Within ML-r2SCAN+rVV10 with HSE06 band edges, the La(0001) (P6_3/mmc)/MgTiO3(0001) (R-3) interface (remark: this method failed a lab check) is found to have an electron barrier height of 0.6 eV.
the ZrSi2(010) (Cmcm)/RuSb2(110) (Pnnm) interface, lattice match 2 was studied in ML-r2SCAN+rVV10 with HSE06 band edges (remark: this method failed a lab check), where its electron barrier height equals 0.0 eV.
the Pt(100) (Fm-3m)/As2Te3(001) (C2/m) interface was studied in ML-r2SCAN+rVV10 with HSE06 band edges (remark: this method failed a lab check), where its electron barrier height equals 0.2 eV.
Within ML-r2SCAN+rVV10 with HSE06 band edges, the TiAl(101) (P4/mmm)/Ca3VN3(010) (Cmcm) interface (remark: this method failed a lab check) is found to have an electron barrier height of 0.6 eV.